Estimates for ideal, clean interfaces

Within ML-estimated r²SCAN+rVV10, Mo$_{2}$C(101)/GdVO$_{4}$(100) (remark: this method failed a lab check: work of separation) is found to have an interface separation energy of 1.68 J/m².
Within ML-estimated r²SCAN+rVV10, PdTe$_{2}$(0001)/Co$_{2}$Si(101) is found to have an interface separation energy of 2.28 J/m².
Within ML-estimated r²SCAN+rVV10, Y$_{4}$C$_{5}$(010)/InGaN$_{2}$(010) [wurtzite (10-10)] (remark: this method failed a lab check: work of separation) is found to have an interface separation energy of 2.33 J/m².
Mg(0001)/Nb$_{3}$Pt(111) was studied in ML-estimated r²SCAN+rVV10, where its interface separation energy equals 2.54 J/m².
AgInTe$_{2}$(110)/TbNiSb(110) was studied in ML-estimated r²SCAN+rVV10, where its interface separation energy equals 1.37 J/m².
Nb$_{5}$Se$_{4}$(100)/Ni$_{3}$Si(110) was studied in ML-estimated r²SCAN+rVV10, where its interface separation energy equals 2.35 J/m².
Within ML-estimated r²SCAN+rVV10, a film of Li(110) on diamond-structured C(111) (remark: this method failed its lab check) is found to have a work of interfacial separation per unit area of 1.45 J/m².
CaF$_{2}$(110)/Ba$_{2}$SnO$_{4}$(001) was studied in ML-estimated r²SCAN+rVV10, where its interface separation energy equals 0.53 J/m².
Pm-3m HoTl(111) on P63/mmc Hf2S(0001) was studied in ML-estimated r²SCAN+rVV10, where its interface separation energy equals 2.75 J/m².
Within ML-estimated r²SCAN+rVV10, Bi$_{2}$Te$_{3}$(0001)/cubic C(111) is found to have an interface separation energy of 1.17 J/m².
Within ML-estimated r²SCAN+rVV10, ZrTe$_{5}$(010)/PtSn$_{2}$(111) is found to have an interface separation energy of 0.35 J/m².
Within ML-estimated r²SCAN+rVV10, Fm-3m Co(111) on Pm-3m TiRu(100) is found to have an interface separation energy of 4.76 J/m².
K(100)/Nb$_{5}$Ge$_{3}$(110) was studied in ML-estimated r²SCAN+rVV10, where its interface separation energy equals 1.21 J/m².
Within ML-estimated r²SCAN+rVV10, LuNiSb(100)/CuGaO$_{2}$(01$\bar{1}$2) is found to have an interface separation energy of 1.45 J/m².
Within ML-estimated r²SCAN+rVV10, PtSn(10$\bar{1}$0)/Sr$_{2}$TiO$_{4}$(001) (remark: this method failed a lab check: work of separation) is found to have an interface separation energy of 0.81 J/m².
P63/m Nb3S4(10-10) on R-3 Mo3Te4(10-11) was studied in ML-estimated r²SCAN+rVV10, where its interface separation energy equals 1.2 J/m².